* Sr3Tb14S24 (space group C2, no. 5): ML-DFT-r2SCAN high-frequency dielectric constant ε_∞ 5.85
* solid solution of lanthanum in aluminum at a temperature of 550 K: ML-DFT-r2SCAN ΔG_seg at grain boundaries -1.81 eV
* TiFe contact to O-terminated diamond(111): ML-r²SCAN with HSE06 band edges (remark: this method failed a lab check) Schottky barrier height for electrons 3.35 eV
* Sr0.5Pb0.5SnO3/NaTa0.5Nb0.5O3 on SrTiO3(001): an ML model of a dielectric-dependent hybrid + SOC (remark: this method failed a lab check) valence band offset ΔE_v (positive if lower in the second layer) 0.87 eV